Machine-learning estimates, not calculations

{"compound": "Sr(001) on Ti-ended PbTiO3(100) (tetragonal perovskite structure)", "method": "ML-estimated r2SCAN+rVV10", "remark": "this method failed a lab check: a work of adhesion's change between two substrates", "work of separation [J/m²]": 1.99}